About these data: all values are estimated by a machine-learned model of the named method and are neither calculated nor measured. Some random noise has been added.

For Mn on Ge's site next to interstitial Fe in diamond-cubic Ge (Fd-3m), the E_bind (neutral pair from neutral constituents, positive = bound) at the surrogate HSE06 level of theory is 2.30 eV.
For a N–Hf defect pair (N_O–Hf_i) in cubic scandium oxide (Ia-3, No. 206), we find the surrogate HSE06 pairing energy for neutral defects (positive = bound) to be about 5.0 eV.
System: the complex formed when the Ni_i defect joins the vacancy-dopant cluster ZnV in Si; functional: surrogate HSE06; incremental binding energy (separate cluster and interstitial minus the combined complex, all neutral): 2.79 eV.
Here the bulk-to-interface segregation energy for the Al_Si substitutional defect sitting between the Ta2B film and the Si(111) surface (remark: an idealized interface) is given by surrogate r²SCAN as -1.68 eV.
[surrogate HSE06] The binding energy for neutral defects (positive = bound) for the Cu–Te complex (Cu_Ca–Te_F) in fluorite CaF2 is 3.37 eV.
Going by surrogate HSE06, the binding energy E_b (energy released on pairing) for neutral defects for a Sb substitutional on Si adjacent to a Be substitutional on Ge in zinc-blende Si0.5Ge0.5 (ordered arrangement of the alloy atoms) should be 2.0 eV.
For an overlayer of Sn(100) on α-MoB-structured MoB(110) with 12.5 S atoms per square nanometre at the buried interface (remark: this method has passed no lab check, and failed one on pairs that react), the relaxed separation work expected from surrogate r²SCAN+rVV10 is 1.30 J/m².
Q: What is the surrogate HSE06 Eb (neutral defects, energy cost of separating the pair) for Ru_{i}–Zr_{i} in ceria (ceric oxide) (Fm-3m, cubic)? A: 0.20 eV.
If you need the segregation energy for interstitial F sitting between the a-CaO film and the Si(001) surface (remark: an idealized interface; a learned potential made the glass), surrogate r²SCAN gives about -1.4 eV.
Question: For a vacancy on the Se sublattice in monolayer MoSe2 after capturing the Sc adatom, what is the neutral-pair binding energy (positive when the pair is more stable than its separate neutral parts) in surrogate HSE06? Answer: 3.4 eV.
We consider Al at a site normally held by Si at the buried interface of Pt5Ga3-covered Si(001) (remark: an idealized interface), for which the surrogate r²SCAN segregation energy (final minus initial energy as the dopant leaves the semiconductor interior for the best interface site) is about -1.8 eV.
Note that the surrogate r²SCAN segregation energy (final minus initial energy as the dopant leaves the semiconductor interior for the best interface site) for S substituting for Si at the interface of a-HfO1.22N0.52 on SiGe(001) (remark: an idealized interface; a learned potential made the glass) is about -1.6 eV.
For an extra Li atom between lattice sites held at a vacant site bordered by two Zn in substitutional positions in diamond-cubic Ge (Fd-3m), the surrogate HSE06 incremental binding energy (separate cluster and interstitial minus the combined complex, all neutral) is 1.5 eV.
For N on the Ge sublattice at the interface between a-Al0.8Y0.2O1.5 and Ge(001) (remark: an idealized interface; a learned potential made the glass), the interface segregation energy (referenced to the dopant inside the semiconductor, negative if the best interface site attracts it) expected from surrogate r²SCAN is about -1.6 eV.
Going by surrogate HSE06, the E_bind (neutral defects, isolated defects minus complex) for a Br(Si)-Ru(i) pair in Si-I should be 1.98 eV.
In surrogate HSE06, the binding energy (positive if they attract) (between neutral defects) associated with the Sn_Ge–Ti_Ge pair in germanium is 0.3 eV.
In the case of interstitial O next to interstitial W in hexagonal La2O3 (P-3m1), the pair binding energy (neutral pair from neutral constituents, isolated defects minus complex) from surrogate HSE06 is about 3.9 eV.
Based on surrogate HSE06, the binding energy (positive if they attract) (between neutral defects) for the C(Si)–Nb(Si) center in silicon (Si) is estimated at about 1.6 eV.
